Surrogate-model predictions

According to ML-predicted HSE06, In occupying one Sn site immediately neighbouring Li at an interstitial site in rutile SnO2 [P42/mnm] (remark: shallow levels aren't counted) has a ε(+1/0) measured down from the conduction band edge of 2.65 eV.
At the estimated HSE06 level, a Be atom occupying a Ga site next to La at a Ga site in β-Ga2O3 (remark: shallow levels aren't counted) shows a transition level below conduction band (+1/0) of 3.17 eV.
According to ML-HSE06, Mn occupying one Al site paired with Si occupying one Al site at nearest-neighbour distance in θ-Al2O3 (remark: shallow levels aren't counted) has a +2/+1 transition level relative to the CBM (downward) of 5.28 eV.
According to ML-HSE06, one Re atom in place of a host Zr atom as a nearest neighbour of the Sr_Si substitutional defect in zircon, ZrSiO4 (remark: shallow levels aren't counted) has a ε(0/-1) measured down from the conduction band edge of 2.93 eV.
At the surrogate HSE06 level, a complex of one Li atom in an interstitial position and a single Zn atom replacing In at nearest-neighbour separation in bixbyite In2O3 (remark: shallow levels aren't counted) shows an energy of the +1/0 transition below the conduction band bottom of 2.18 eV.
According to estimated HSE06, substitutional P on the N site and Sc on the Al sublattice side by side in wurtzite AlN (remark: shallow levels aren't counted) has a +1/0 transition level relative to the CBM (downward) of 4.44 eV.
According to estimated HSE06, P on B's site next to interstitial O in bulk hexagonal BN (remark: shallow levels aren't counted) has a charge transition level (+1/0) below the conduction band minimum of 3.39 eV.
At the ML-estimated HSE06 level, a nearest-neighbor pair of Zn substituting for Si and P on the Si site in 4H-SiC [P63mc] (remark: shallow levels aren't counted) shows a transition level below conduction band (+1/0) of 3.11 eV.
According to estimated HSE06, a nearest-neighbor pair of a H_i interstitial and a Cr atom at an interstitial site in monoclinic HfO2 [P21/c] (remark: shallow levels aren't counted) has a +4/+3 level below the conduction band minimum of 3.81 eV.
According to surrogate HSE06, C on the Si site paired with an extra, interstitial Cu atom in SiGe, ordered as zinc blende (the real alloy is random) (remark: shallow levels aren't counted) has a E_C − ε(0/-1) of 0.22 eV.
According to ML-HSE06, Ag at a Ti site paired with a Na_i interstitial in rutile (TiO2) (remark: shallow levels aren't counted) has a transition level below conduction band (+2/+1) of 3.13 eV.
According to surrogate HSE06, N on As's site next to Ti on B's site in cubic BAs [F-43m] (remark: shallow levels aren't counted) has a 0/-1 transition level relative to the CBM (downward) of 0.5 eV.
According to ML-HSE06, a complex of As at an O site and N at an O site in wurtzite ZnO [P63mc] (remark: shallow levels aren't counted) has an energy of the -1/-2 transition below the conduction band bottom of 0.18 eV.
According to ML-predicted HSE06, Zn substituting for Ge immediately neighbouring a vacancy left by a missing Ge atom in germanium (remark: shallow levels aren't counted) has a charge transition level (0/-1) below the conduction band minimum of 0.69 eV.
According to ML-estimated HSE06, S on the N sublattice next to a vacancy left by a missing N atom in wurtzite GaN (remark: shallow levels aren't counted) has a transition level below conduction band (+2/+1) of 0.77 eV.
At the ML-predicted HSE06 level, one Ca atom in place of a host Zr atom immediately neighbouring O at an interstitial site in baddeleyite (ZrO2) (remark: shallow levels aren't counted) shows a transition level below conduction band (0/-2) of 3.51 eV.